Machine-learning estimates, not calculations

Task: estimate the estimated r²SCAN+rVV10 result for orthorhombic Pd2B(010) deposited on L10 MnPt(110).
Answer: work of separation 3.03 J/m²

Q: What does estimated r²SCAN+rVV10 give for orthorhombic BaAg2(011) deposited on trigonal MgO2H2(0001) (remark: this method failed a lab check: work of separation)?
A: The work of separation is 0.58 J/m².

Q: What does estimated r²SCAN+rVV10 give for monoclinic Ta6S(100) deposited on antifluorite Na2Te(110) (remark: this method failed a lab check: work of separation)?
A: The work of separation is 0.97 J/m².

Task: estimate the estimated r²SCAN+rVV10 result for TiSi-terminated Ti5Si3(10−11) with a RuAl(110) overlayer (remark: this method has passed no lab check, and failed one on pairs that react).
Answer: work of separation 3.67 J/m²